β-In0.5Al1.5O3/β-Ga1.5Al0.5O3 interface on β-Al0.25Ga1.75O3(010) by an ML model of a dielectric-dependent hybrid with spin–orbit coupling (remark: this method failed a lab check) → Ev(β-Al1.5In0.5O3) - Ev(β-Al0.5Ga1.5O3) -0.31 eV
Sc4HfAg (space group P4/mmm) by ML-r2SCAN → Drude plasma energy ħΩ_p 2.80 eV
HfSnO4 (space group Pmn21) by ML-r2SCAN → electronic dielectric permittivity εel (r2SCAN meta-GGA) 4.22
CeEu2TaO6 (space group P21/c), (010) surface, from the bulk band edges by ML-r2SCAN → ionisation energy 2.32 eV